All values below are estimates from a machine-learned model of what the named method would give, not calculations or measurements. Some random noise has been added.

Checked the ML-predicted r2SCAN+rVV10 work of separation (relaxed, with the impurity staying on whichever surface gives the lower energy) for Cr(110) on SiO2(101) (α-cristobalite structure) with B at an areal density of 5.7 nm^-2 trapped beneath the film (remark: this method failed a lab check: a work of adhesion's change between two substrates) and got 0.3 J/m².
Property: work of separation; system: an interface holding N at an areal density of 6.5 nm^-2 between Ni(001) and TiO2(110) (rutile structure) (remark: not checked against measurements); ML-predicted r2SCAN value: about 0.1 J/m2.
Turning to Bi(0001) in contact with Al-ended 211 MAX-type Nb2AlC(0001) across an interface containing 10.4 H atoms per square nanometre (remark: this method has passed no lab check, and failed one on pairs that react), the ML-predicted r2SCAN+rVV10 relaxed separation work (lower of the values for leaving the impurity on the film or on the substrate) amounts to 0.5 J/m2.
We report the ML-predicted r2SCAN relaxed adhesion energy (work per area to split the interface, minimized over which surface keeps the impurity) for the La(111)/MnP-type PdSi(011) stack with Si at 6.0 atoms per nm² between the layers (remark: not checked against measurements) as 1.9 J/m2.
